README: all listed values are machine-learned estimates of what the stated method would give and should not be cited as calculations or measurements. Some random noise has been added.

ML-estimated HSE06 puts the pairwise binding energy for the 1NN complex of Bi at a site normally held by Si with the Ge_Si substitutional defect in Si (Fd-3m) (remark: all defects neutral) at 0.2 eV.
ML-estimated HSE06 puts the pair stabilization energy (energy saved by combining two neutral defects into a neutral complex) for silicon with the Hf_Si substitutional defect sitting right next to substitutional F on the Si site at 2.9 eV.
As for Fe at a site normally held by Si paired with a single H interstitial at nearest-neighbour distance in SiGe (F-43m), the pair binding energy (neutral charge states, negative if unbound) with ML-estimated HSE06 comes out at 2.5 eV.
ML-estimated HSE06 | the Co_i defect with Sb substituting for Si as its nearest neighbour in SiGe, ordered as zinc blende (the real alloy is random) | pair binding strength (energy by which the neutral pair lies below its separate neutral constituents) | 0.6 eV
With the ML-estimated HSE06 functional, the total association energy (energy released when the vacancy and all dopants come together, all species neutral) for a vacant site bordered by two B and two Be in substitutional positions in Ge (Fd-3m) works out to 1.2 eV.
For a complex of Hf substituting for Si and Ni on the Si sublattice at nearest-neighbour separation in SiGe, ordered as zinc blende (the real alloy is random), ML-estimated HSE06 gives the binding energy (drop in energy from two distant neutral defects to one neutral pair) as 0.8 eV.
When germanium with a single N atom replacing Ge sitting right next to the Zr-on-Ge substitution is treated with ML-estimated HSE06, the pair dissociation energy (energy needed to split the neutral pair into isolated neutral defects) is 2.75 eV.
Q: What is the ML-estimated HSE06 neutral-interstitial binding energy for an interstitial Co atom held at the BV cluster in Si (Fd-3m)? A: 4.4 eV.
When Re on the Ge sublattice and the Pd interstitial side by side in Ge (remark: all defects neutral) is treated with ML-estimated HSE06, the binding energy is 1.3 eV.
We consider the Ag_i defect held at a single In2V defect in Si, for which the ML-estimated HSE06 trap binding energy (last interstitial only, all species neutral, positive if trapped) is 3.20 eV.
We report the ML-estimated HSE06 interstitial detachment energy (cost of moving the added interstitial far from the cluster, all species neutral) for an interstitial vanadium atom added to a cluster of one N substituted next to a vacancy in germanium as 4.38 eV.
For the 1NN complex of a single Pt atom replacing Si with an interstitial Ta atom in SiGe, ordered as zinc blende (the real alloy is random), the ML-estimated HSE06 binding energy (drop in energy from two distant neutral defects to one neutral pair) is about 1.84 eV.
For the complex formed when a single F interstitial joins the dopant-decorated vacancy Sb4V in germanium (remark: all defects neutral), the stepwise interstitial binding energy at the ML-estimated HSE06 level of theory is 0.87 eV.
Turning to W substituting for Si and one Mg atom in place of a host Si atom in adjacent positions in the silicon lattice, the ML-estimated HSE06 binding energy (drop in energy from two distant neutral defects to one neutral pair) amounts to about 1.35 eV.
Q: What is the ML-estimated HSE06 neutral-interstitial binding energy for an extra Ti atom between lattice sites attached to the vacancy-centred SiV cluster in Ge (Fd-3m)? A: 3.3 eV.
The predicted sequential binding energy (energy with which the preformed neutral cluster holds one further neutral interstitial) for an extra Ti atom between lattice sites bound to a single BV defect in silicon, using ML-estimated HSE06, is 4.04 eV.
The entry for one Nb atom in place of a host Si atom adjacent to Ga on a host lattice site in Si records the ML-estimated HSE06 pairing energy (isolated neutral defects minus neutral pair, positive if bound) as 1.0 eV.
